Estimated by a model fitted to DFT

estimated DFT (r2SCAN) run on rock salt titanium(IV) carbide, diffusion of titanium-site zirconium via titanium vacancies finished: migration barrier = 5.16 eV
ML-hybrid DFT (HSE06) run on 2H-tungsten(IV) selenide (space group P6₃/mmc, No. 194), nickel interstitial defect adjacent to an oxygen interstitial defect finished: Eb for Niᵢ× + Oᵢ× -> (Niᵢ-Oᵢ)× (> 0 is attractive) = 0.28 eV
ML-estimated DFT (r2SCAN) run on Ga2O3 (space group C2/m), Nb migration by the vacancy mechanism, β-phase, on Ga's site, paired with a vacancy of Ga, charge -2 finished: migration barrier = 2.37 eV
ML-hybrid DFT (HSE06) run on monoclinic ZrO2 (space group P21/c), Be on Zr's site next to Ti on Zr's site finished: Eb for Be_Zr• + Ti_Zr• -> (Be_Zr-Ti_Zr)•• (> 0 is attractive) = 0.35 eV
surrogate hybrid DFT (HSE06) run on zinc-blende CdTe (space group F-43m), Mg on Cd's site next to Si on Te's site finished: Eb for neutral defects (> 0 is attractive) = 0.25 eV
estimated hybrid DFT (HSE06) run on zinc-blende GaP (space group F-43m), C on P's site next to a vacancy of P finished: Eb for C_P′ + V_P• -> (C_P-V_P)× (> 0 is attractive) = 0.56 eV
ML-predicted hybrid DFT (HSE06) run on ordered zinc blende In₀.₅Ga₀.₅As, interstitial tin diffusion, q=+1 finished: migration barrier = 0.74 eV
ML-predicted DFT (r2SCAN) run on fluorite-type calcium difluoride, interstitial tin diffusion, q=0 finished: migration barrier = 0.82 eV
ML-predicted DFT (r2SCAN) run on 3C-carborundum, interstitial copper diffusion, q=0 finished: migration barrier = 1.48 eV
ML-predicted hybrid DFT (HSE06) run on hexagonal La2O3 (space group P-3m1), vacancy of O next to interstitial Li (remark: shallow levels aren't counted) finished: ε(+1/-1) − Ev = 4.75 eV
ML-DFT (r2SCAN) run on HfO2 (space group Pca21), Pd migration by the interstitial mechanism, polar orthorhombic, charge +2 finished: migration barrier = 2.13 eV
ML-estimated hybrid DFT (HSE06) run on diamond cubic elemental silicon (space group Fd3̄m, No. 227), fluorine interstitial defect adjacent to a nickel interstitial defect finished: Eb for Fᵢ′ + Niᵢ× -> (Fᵢ-Niᵢ)′ (> 0 is attractive) = 0.36 eV
ML-estimated hybrid DFT (HSE06) run on cubic indium monophosphide (space group F4̄3m, No. 216), vacancy on the phosphorus sublattice adjacent to a chlorine interstitial defect finished: Eb for V_P• + Clᵢ′ -> (V_P-Clᵢ)× (> 0 is attractive) = 1.64 eV
ML-estimated hybrid DFT (HSE06) run on 2H-WS2 (space group P63/mmc), Li on W's site next to a vacancy of S (remark: shallow levels aren't counted) finished: ε(-2/-3) − Ev = 1.37 eV
ML-estimated hybrid DFT (HSE06) run on zinc-blende ZnSe (space group F-43m), C on Se's site next to Li on Zn's site finished: Eb for neutral defects (> 0 is attractive) = 0.47 eV
ML-hybrid DFT (HSE06) run on wurtzite aluminium nitride, magnesium substituting for aluminum adjacent to scandium substituting for aluminum finished: Eb for Mg_Al× + Sc_Al× -> (Mg_Al-Sc_Al)× (> 0 is attractive) = 0.04 eV
ML-predicted hybrid DFT (HSE06) run on tetragonal SrTiO3 (space group I4/mcm), Hf on Sr's site next to Hf on Sr's site finished: Eb for Fermi level at the conduction band minimum (> 0 is attractive) = 0.08 eV
ML-estimated hybrid DFT (HSE06) run on 2H-moly disulfide, lutetium substituting for molybdenum adjacent to tungsten substituting for molybdenum finished: Eb for neutral defects (> 0 is attractive) = -0.07 eV
ML-hybrid DFT (HSE06) run on zinc-blende SiGe (space group F-43m), interstitial Cu next to interstitial K, an ordered alloy finished: Eb for Fermi level at the valence band maximum (> 0 is attractive) = -0.09 eV
surrogate hybrid DFT (HSE06) run on ordered Hf₀.₅Zr₀.₅O₂ (space group Pc, No. 7), vacancy on the zirconium sublattice adjacent to a potassium interstitial defect, modeled as an ordered alloy (remark: shallow levels aren't counted) finished: ε(-1/-3) − Ev = 1.78 eV
estimated hybrid DFT (HSE06) run on tetragonal tin(II) oxide, niobium substituting for tin adjacent to niobium substituting for tin finished: Eb for Fermi level at the conduction band minimum (> 0 is attractive) = -0.15 eV
ML-predicted hybrid DFT (HSE06) run on fluorite ceric oxide, lanthanum substituting for cerium adjacent to a hydrogen interstitial defect finished: Eb for La_Ce× + Hᵢ• -> (La_Ce-Hᵢ)• (> 0 is attractive) = 0.32 eV
ML-predicted hybrid DFT (HSE06) run on cubic scandium sesquioxide, magnesium substituting for scandium adjacent to a vacancy on the scandium sublattice finished: Eb for Mg_Sc′ + V_Sc′ -> (Mg_Sc-V_Sc)′′ (> 0 is attractive) = 0.31 eV
ML-DFT (r2SCAN) run on YF3 (space group Pnma), Fe migration by the interstitial mechanism, orthorhombic, charge +2 finished: migration barrier = 1.52 eV